ML-r²SCAN+U shifted to the HSE06 gap gives ZnMnO3 [R-3m] a refractive index at long wavelengths of 2.4.
ML-r²SCAN+U shifted to the HSE06 gap gives KRb3Sr4SiGe3O14 [P1] a refractive index at long wavelengths of 1.7.
ML-r²SCAN shifted to the HSE06 gap predicts that Ac2OSH2 [P63/m] has a refractive index at long wavelengths of 2.2.
ML-r²SCAN+U shifted to the HSE06 gap predicts that Na9Al2InF18 [Cc] has a refractive index at long wavelengths of 1.37.
ML-r²SCAN shifted to the HSE06 gap predicts that BaY2(V2O7)2 [P-1] has a refractive index at long wavelengths of 2.0.
ML-r²SCAN+rVV10 shifted to the HSE06 gap gives Ba4N2HI [R-3m] a refractive index at long wavelengths of 2.4.
ML-r²SCAN shifted to the HSE06 gap + spin-orbit coupling predicts that CaPb4Se5 [I4/mmm] has a refractive index at long wavelengths of 4.1.
ML-r²SCAN shifted to the HSE06 gap gives Ra2AcAlZn2F14 [P-1] a refractive index at long wavelengths of 1.52.
ML-r²SCAN shifted to the HSE06 gap gives LaSnF7 [P21/c] a refractive index at long wavelengths of 1.45.
ML-r²SCAN+rVV10 shifted to the HSE06 gap gives C16H14Se2O3S [P-1] a refractive index at long wavelengths of 1.9.
ML-r²SCAN+U shifted to the HSE06 gap predicts that Na4CuSO6 [C2/m] has a refractive index at long wavelengths of 1.7.
ML-r²SCAN+U+rVV10 shifted to the HSE06 gap predicts that MnInF4 [P-1] has a refractive index at long wavelengths of 1.8.
ML-r²SCAN+rVV10 shifted to the HSE06 gap gives SnTeO4F2 [P-421m] a refractive index at long wavelengths of 1.8.
ML-r²SCAN+U+rVV10 shifted to the HSE06 gap predicts that SrMo2O4 [I41/amd] has a refractive index at long wavelengths of 2.2.
ML-r²SCAN shifted to the HSE06 gap predicts that AsAu3Te3 [R-3] has a refractive index at long wavelengths of 4.8.
ML-r²SCAN+U shifted to the HSE06 gap predicts that K2Ti4O9 [C2/c] has a refractive index at long wavelengths of 2.0.
ML-r²SCAN+rVV10 shifted to the HSE06 gap predicts that Cs2ThSe3 [C2/m] has a refractive index at long wavelengths of 2.2.
ML-r²SCAN shifted to the HSE06 gap gives KBeP [P-6m2] a refractive index at long wavelengths of 2.4.
ML-r²SCAN+rVV10 shifted to the HSE06 gap gives Cs2K16Hg5Te10 [P1] a refractive index at long wavelengths of 2.2.
ML-r²SCAN shifted to the HSE06 gap predicts that Rb3LiV2O7 [C2/m] has a refractive index at long wavelengths of 1.8.
ML-r²SCAN+rVV10 shifted to the HSE06 gap predicts that Pd9As4S15 [R3m] has a refractive index at long wavelengths of 3.4.
ML-r²SCAN shifted to the HSE06 gap predicts that AgCuF4 [P21/c] has a refractive index at long wavelengths of 2.0.
ML-r²SCAN+rVV10 shifted to the HSE06 gap gives Rb2LiGdBr6 [Fm-3m] a refractive index at long wavelengths of 1.7.
ML-r²SCAN shifted to the HSE06 gap gives CrSn3(VO4)6 [Imm2] a refractive index at long wavelengths of 2.0.
ML-r²SCAN+U+rVV10 shifted to the HSE06 gap predicts that LiI2 [Cmc21] has a refractive index at long wavelengths of 2.4.
ML-r²SCAN shifted to the HSE06 gap predicts that LaNb7O19 [P-6c2] has a refractive index at long wavelengths of 2.3.
ML-r²SCAN+U+rVV10 shifted to the HSE06 gap gives NF4VBr3 [P63] a refractive index at long wavelengths of 1.9.
ML-r²SCAN shifted to the HSE06 gap gives Tl2Sn(AsO4)2 [P-3] a refractive index at long wavelengths of 1.9.
ML-r²SCAN+rVV10 shifted to the HSE06 gap gives Tl3NbS4 [I-43m] a refractive index at long wavelengths of 2.7.
ML-r²SCAN shifted to the HSE06 gap predicts that K2PrWO4(PO4) [Ibca] has a refractive index at long wavelengths of 1.7.
ML-r²SCAN+rVV10 shifted to the HSE06 gap predicts that BaAuSbSe3 [P21/m] has a refractive index at long wavelengths of 3.2.
ML-r²SCAN+rVV10 shifted to the HSE06 gap predicts that Ba3YSb3 [Pnma] has a refractive index at long wavelengths of 3.0.